Crystal & Functional & Interfacial dipole shift [eV] \\
\hline
rhombohedral MgCN$_2$(01-12)/hexagonal BN(0001) stack & ML-r2SCAN+rVV10 & 0.26 \\
cubic YB$_{12}$(110)/rhombohedral Bi$_2$Se$_3$(0001) stack & ML-r2SCAN+rVV10 & -0.29 \\
P63/mmc Ti(0001) on Pnma LaFeO3(100) & ML-r2SCAN+rVV10 & 0.97 \\
Cm AlGa3N4(010) [wurtzite (11-20)] on P21/c TaOSb(100), fit 2 & ML-r2SCAN+rVV10 & 0.15 \\